ML-hybrid DFT (HSE06) gives the BeAg₂SiSe₄ (110) surface [I4̄] (from the bulk band edges) an ionisation energy of 6.26 eV.